{"formula": "Sr2Al4Se7S", "sg": "Cccm", "xc": "ML-r2SCAN, quasi-harmonic to first order", "r²SCAN orientation-averaged coefficient of linear thermal expansion at 300 K [ppm/°C]": 13.4}
{"formula": "MgSnSb4P2O14", "sg": "C2/m", "xc": "ML-r2SCAN, quasi-harmonic to first order", "r²SCAN orientation-averaged coefficient of linear thermal expansion at 300 K [ppm/°C]": 7.8}
{"formula": "MoRuGe", "sg": "P-6m2", "xc": "ML-r2SCAN, quasi-harmonic to first order", "r²SCAN orientation-averaged coefficient of linear thermal expansion at 300 K [ppm/°C]": 8.0}
{"formula": "CrCo2ZnN", "sg": "P4/mmm", "xc": "ML-r2SCAN, quasi-harmonic to first order", "r²SCAN orientation-averaged coefficient of linear thermal expansion at 300 K [ppm/°C]": 10.3}
{"formula": "SmV26C27", "sg": "P-3m1", "xc": "ML-r2SCAN, quasi-harmonic to first order", "r²SCAN orientation-averaged coefficient of linear thermal expansion at 300 K [ppm/°C]": 7.2}
{"formula": "Sc2IF5", "sg": "Cmmm", "xc": "ML-r2SCAN+rVV10, quasi-harmonic to first order", "r²SCAN orientation-averaged coefficient of linear thermal expansion at 300 K [ppm/°C]": 12.3}
{"formula": "VGaIrPd", "sg": "Fm-3m", "xc": "ML-DFT (r2SCAN)", "average linear thermal expansivity at T = 300 K [ppm/°C]": 10.7}
{"formula": "Sr3Si2O7", "sg": "P21/c", "xc": "ML-r2SCAN, quasi-harmonic to first order", "r²SCAN orientation-averaged coefficient of linear thermal expansion at 300 K [ppm/°C]": 10.2}